amorphous Sb14Se45Te41 by ML-r2SCAN with HSE06's shift (remark: a learned potential made the glass; this method failed a lab check) => estimated Tauc band gap 0.72 eV
GaZnCu<sub>2</sub>S<sub>4</sub> in I-42m, #121 by ML-DFT (r2SCAN) => average linear thermal expansion coefficient at 300 K 8.4 ppm/°C
TlMgCa<sub>2</sub>Sr<sub>7</sub> in Pm-3m, #221 by ML-DFT (r2SCAN) => Drude plasma frequency 2.12 eV
interface of AlAs<sub>0.3125</sub>Sb<sub>0.6875</sub> with In<sub>0.6875</sub>Ga<sub>0.3125</sub>Sb, coherently strained to (001)-oriented GaSb by ML-HSE06 + SOC (remark: this method failed a lab check) => ΔE<sub>c</sub> (In<sub>0.6875</sub>Ga<sub>0.3125</sub>Sb relative to AlAs<sub>0.3125</sub>Sb<sub>0.6875</sub>) -0.42 eV
Se<sub>74</sub>Sb<sub>14</sub>Te<sub>12</sub> glass by an ML model of a learned potential => mass per unit volume 4.79 g/cm³
Bi(0001)/monolayer ZrNCl by ML-r2SCAN+rVV10 => W<sub>ad</sub> (unrelaxed) 0.21 J m⁻²
CuZn<sub>3</sub>Y<sub>4</sub>Cs<sub>4</sub>S<sub>12</sub> in P2<sub>1</sub>/m, #11 by ML-DFT (r2SCAN) => shear modulus G 19.8 GPa
ZrRu2 on GaN(0001) by ML-DFT (r2SCAN) => interface energy 0.52 J m⁻²
Ga<sub>2</sub>In<sub>2</sub>ZnCuO<sub>8</sub> in Pm, #6, absolute temperature 300 K by ML-DFT (r2SCAN) => lattice contribution to thermal conductivity in the isotopically pure limit 7.9 W/mK
cubic CdTe(110)/tetragonal Cu<sub>2</sub>ZnSnS<sub>4</sub>(100) heterojunction by ML-r2SCAN+rVV10 with HSE06 band edges => ΔE<sub>v</sub> (CdTe relative to Cu<sub>2</sub>ZnSnS<sub>4</sub>) 0.10 eV
BaIn2Ge2 in P-3m1, (0001) surface by ML-DFT (r2SCAN) => WF 4.00 eV
monoclinic LiTa<sub>3</sub>O<sub>8</sub>(110)/monoclinic GdNbO<sub>4</sub>(110) interface by ML-r2SCAN+rVV10 (remark: this method failed a lab check) => W<sub>sep</sub> 1.63 J m⁻²